Properties predicted by machine learning for possibly hypothetical materials

Formula  Theory  Free energy of solute segregation to grain boundaries [eV]
As solute in W at 500 K  ML-DFT-r2SCAN  -1.89
Sr in Ag at 600 K  ML-DFT-r2SCAN  -0.90